Estimated by a model fitted to DFT

monoclinic ZrO2 (space group P21/c), Ba on Zr's site next to Hf on Zr's site
functional: ML-estimated HSE
remark: shallow levels aren't counted
charge-state transition level (0/2-) referenced to the VBM: 1.59 eV

bixbyite In2O3 (space group Ia-3), Ga on In's site next to interstitial C
functional: ML-predicted HSE
remark: shallow levels aren't counted
charge-state transition level (2+/+) referenced to the VBM: 2.5 eV

α-quartz SiO<sub>2</sub>, (Cu<sub>Si</sub>–B<sub>Si</sub>) defect complex
functional: ML-HSE
remark: shallow levels aren't counted
charge-state transition level (0/-) referenced to the VBM: 1.59 eV

4H-SiC, (Ti<sub>C</sub>–Sn<sub>C</sub>) defect complex
functional: ML-HSE
remark: shallow levels aren't counted
charge-state transition level (3+/2+) referenced to the VBM: 0.15 eV

wurtzite GaN (space group P63mc), Nb on Ga's site next to a vacancy of Ga
functional: ML-predicted HSE
remark: shallow levels aren't counted
charge-state transition level (0/-) referenced to the VBM: 1.78 eV

HfZrO<sub>4</sub> (space group Pc, No. 7), (Si<sub>Zr</sub>–Mn<sub>Zr</sub>) defect complex, ordered alloy structure
functional: estimated HSE
remark: shallow levels aren't counted
charge-state transition level (2-/3-) referenced to the VBM: 4.54 eV

C (space group Fd-3m), B on C's site next to Si on C's site
functional: ML-estimated HSE
remark: shallow levels aren't counted
charge-state transition level (+/0) referenced to the VBM: 0.29 eV

wurtzite BeO (space group P6<sub>3</sub>mc, No. 186), (Y<sub>Be</sub>–Mo<sub>Be</sub>) defect complex
functional: estimated HSE
remark: shallow levels aren't counted
charge-state transition level (-/2-) referenced to the VBM: 8.31 eV